Neural-network predictions for materials that may not exist

We ran ML-r2SCAN on Zn4CaSr3 (P4/mmm) and found that its spectral width of the hyperbolic regime is 0.000 eV.
We ran ML-r2SCAN on BaSrSi3Au6 (P-62m) and found that its spectral width of the hyperbolic regime is 0.000 eV.